Rough figures, taken from calculations and perturbed at random.

For reference, the approximate r²SCAN migration barrier Em in the [0 0 1] direction for interstitial Na (Na_{i}) diffusion in polar orthorhombic hafnium(IV) oxide (Pca21, #29, q = +1) (remark: 2 of the search's elastic bands or relaxations gave no result, which could hide a lower path) is 1.86 eV.
Evaluating the E_mig for 3D diffusion for Ag migration by the vacancy mechanism in CoSi2 (Fm-3m, fluorite-type, on Co's site, paired with a vacancy of Co) with approximate r²SCAN gives 2.74 eV.
In approximate r²SCAN, the E_mig for 3D diffusion associated with interstitial K (K_{i}) diffusion in zinc blende cadmium(II) telluride (F-43m, #216, q = +1) is 1.0 eV.
With approximate r²SCAN, the E_mig for 3D diffusion for Hf migration by the interstitial mechanism in Ge (Fd-3m, diamond-cubic, charge +2, unpaired electrons: 2) is about 1.81 eV.
Within the approximate HSE06 approximation, the migration barrier Em in the [0 1 0] direction for interstitial Mo (Mo_{i}) diffusion in β-gallium sesquioxide (C2/m, #12, q = +2, unpaired electrons: 2) (remark: In r2SCAN a form with the displaced host atom further from the guest, or the host further rearranged, lies up to 0.3 eV below the lowest compact form) takes the value about 1.37 eV.
The approximate r²SCAN number for the E_mig for 3D diffusion of He migration by the interstitial mechanism in Ni (Fm-3m, fcc) is about 0.09 eV.
If approximate r²SCAN is used for interstitial As (As_{i}) diffusion in zinc blende boron nitride (F-43m, #216, q = -1), the resulting E_mig for 3D diffusion is about 7.17 eV.
Going by approximate r²SCAN, the E_mig for 3D diffusion for interstitial Fe (Fe_{i}) diffusion in zinc blende gallium(III) antimonide (F-43m, #216, q = +1, unpaired electrons: 3) (remark: The search reached its limit of time before it had tried every likely hop, so a lower path is likelier than usual; The lowest form's or the saddle's largest moves, in the smaller cell and then in HSE06, add up to over 0.8 Å, so HSE06's value is less sure) should be about 0.1 eV.
The approximate r²SCAN value of the E_mig for 3D diffusion for interstitial Mg (Mg_{i}) diffusion in rhombohedral yttrium oxide fluoride (R-3m, #166, q = +2) (remark: The lowest form's or the saddle's largest moves, in the smaller cell and then in HSE06, add up to over 0.8 Å, so HSE06's value is less sure) is about 3.5 eV.
Approximate r²SCAN predicts the E_mig for 3D diffusion for interstitial vanadium diffusion in 3C-carborundum (F-43m, #216, q = 0, unpaired electrons: 5) (remark: In r2SCAN, at the highest saddle, a mostly filled level lies 0.13 eV above the host's conduction edge, so with that method's gap the defect may not hold this charge there; If the spin changes on the way, to 3 unpaired electrons, the barrier in r2SCAN could be as low as 2.88 eV; If the spin changes on the way, to 3 unpaired electrons, the barrier in HSE06 could be as low as 2.90 eV; If the spin changes on the way, to 1 unpaired electrons, the barrier in r2SCAN in the smaller cell could be as low as 3.09 eV) to be 3.4 eV.
The E_mig for 3D diffusion for the Ge–vacancy pair moving on the Rh sublattice in fcc elemental rhodium (Fm-3m, #225), according to approximate r²SCAN, is 1.44 eV.
What does approximate HSE06 give for the (0 0 1) in-plane migration barrier of interstitial C (C_{i}) diffusion in hexagonal lanthanum sesquioxide (P-3m1, #164, q = +4) (remark: The lowest form's or the saddle's largest moves, in the smaller cell and then in HSE06, add up to over 0.8 Å, so HSE06's value is less sure)? about 1.41 eV.
Approximate r²SCAN migration barrier Em in the [0 0 1] direction for Au migration by the interstitial mechanism in Si3N4 (P63/m, β-phase, charge -1): 0.49 eV.
What does approximate r²SCAN give for the E_mig for 3D diffusion of interstitial B (B_{i}) diffusion in zinc blende ZnSe (F-43m, #216, q = +3)? 1.1 eV.
System: Fe migration by the vacancy mechanism in GaN (P63mc, wurtzite, on Ga's site, paired with a vacancy of Ga, charge -3, unpaired electrons: 5); functional: approximate HSE06; (0 0 1) in-plane migration barrier: 2.0 eV.
Density functional theory with approximate HSE06 puts the E_mig for 3D diffusion for the S–vacancy pair moving on the As sublattice in zinc blende gallium monoarsenide (F-43m, #216, q = +2) (remark: The guest and the vacancy have formal charges of one sign, so they may repel, and be kept together only by the definition) at about 3.0 eV.
With approximate r²SCAN, the (0 0 1) in-plane migration barrier for Li migration by the interstitial mechanism in WS2 (P63/mmc, bulk 2H, charge +1) is 0.7 eV.
